Estimates for ideal, clean interfaces

Crystal  Theory  Remark  Result
bcc Cr(110)/B1 LiF(100) interface  surrogate r²SCAN+rVV10  this method failed a lab check: work of separation  work of interfacial separation 0.39 J/m²
oP10-CrB4(101)/orthorhombic Pd3Te2(010) interface  surrogate r²SCAN+rVV10  -  work of interfacial separation 2.38 J/m²
face-centered cubic Th(110)/pyrochlore Gd2Ti2O7(110) interface  surrogate r²SCAN+rVV10  this method failed a lab check: work of separation  work of interfacial separation 2.52 J/m²
rhombohedral RbHoS2(0001)/tetragonal K2HgO2(110) interface  surrogate r²SCAN+rVV10  -  work of interfacial separation 0.25 J/m²
I4/mcm Mo5Si3(100) on P4132 Ta3Al2C(100)  surrogate r²SCAN+rVV10  -  work of interfacial separation 4.44 J/m²
tetragonal Ir3Si(110)/hexagonal YB2(11-20) interface  surrogate r²SCAN+rVV10  -  work of interfacial separation 5.42 J/m²
Im-3m Nb(111) on C2/c CaAl4O7(100)  surrogate r²SCAN+rVV10  this method failed a lab check: work of separation  work of interfacial separation 1.44 J/m²
monoclinic SrBiO3(011)/layered hexagonal MgMoN2(10-10) interface  surrogate r²SCAN+rVV10  -  work of interfacial separation 2.15 J/m²
CrB-type TaB(111)/tetragonal Ca4Sb2O(001) interface  surrogate r²SCAN+rVV10  this method failed a lab check: work of separation  work of interfacial separation 1.63 J/m²
interface between Y(0001) and β-gallia-type Al2O3(100)  surrogate r²SCAN+rVV10  this method failed a lab check: a work of adhesion's change between two substrates  work of separation (WoS) 0.91 J/m²
tetragonal TiGa3(101)/tetragonal NiSi3P4(100) interface  surrogate r²SCAN+rVV10  this method failed a lab check: work of separation  work of interfacial separation 2.45 J/m²
hexagonal Cd(0001)/cubic SrMg(100) interface  surrogate r²SCAN+rVV10  -  work of interfacial separation 1.29 J/m²